ML-DFT (r2SCAN) predicts that Zr5CuZn3 (I4mm) has a resistivity ρ at 300 K of 68 uOhm cm.

ML-DFT (PBEsol) predicts that TcSn2 (Cmcm) has a resistivity ρ at 300 K of 70 uOhm cm.

ML-DFT (r2SCAN) gives Hf15Np5Nb3VC24 (P-4m2) a resistivity ρ at 300 K of 59 uOhm cm.

ML-DFT (r2SCAN) predicts that MgTaB4 (P6/mmm) has a resistivity ρ at 300 K of 12 uOhm cm.

ML-DFT (PBEsol) predicts that Ir2HfSn (Fm-3m) has a resistivity ρ at 300 K of 54 uOhm cm.

ML-DFT (r2SCAN) predicts that SiAl (Fd-3m) has a resistivity ρ at 300 K of 11 uOhm cm.

ML-DFT (r2SCAN) predicts that Ni3Be2Sn2 (R-3m) has a resistivity ρ at 300 K of 10 uOhm cm.

ML-DFT (PBEsol) gives Li3Ni2Sn6Rh (Fmm2) a resistivity ρ at 300 K of 23 uOhm cm.